# Surrogate-model predictions for known or invented materials (not simulated directly)

At the ML-r2SCAN+U level, LaScCrFeO6 (P-1) shows a mean electron effective mass of 7 m_e.

According to ML-r2SCAN+rVV10, NaTl3Te2Pb3S3 (C2/m) has a mean electron effective mass of 0.22 m_e.

According to ML-DFT (r2SCAN), C18H20N2 (Pca21) has a mean electron effective mass of 4 m_e.

At the ML-DFT (r2SCAN) level, LaSb2TeSe3O14 (P-1) shows a mean electron effective mass of 8 m_e.